Estimates, from a fitted model

# ML-estimated thermal conductivity [W/m·K]; ML-estimated average volume per atom [Å³]; ML-estimated highest phonon frequency ω_max [wavenumbers]; ML-estimated bulk modulus B [gigapascals]
Sm3Al5O12 | 8.3 11.13 859 181
TiAsH | 7.7 12.12 1076 111
Ag3Ca3AlP4 | 1.70 20.3 393 68
Er2Pt2In | 19.8 21.1 194 109
Se6W3S2H4 | 5.3 18.46 1701 30.6
La2CF2 (P-3m1) | 2.66 18.26 504 79
CaCo(TiO3)2 | 2.36 10.82 783 168
RbSi2AlO6 | 2.82 14.49 1152 55